These calculated values have been blurred a little, so none is exact

Q: What does approximate r2SCAN give for O-vacancy-assisted migration of O-site S in tetragonal tin monoxide (P4/nmm, No. 129) (charge state 0) (remark: The lowest form's or the saddle's largest moves, in the smaller cell and then in HSE06, add up to over 0.8 Å, so HSE06's value is less sure)?
A: The migration barrier within the (0 0 1) plane is 1.29 eV.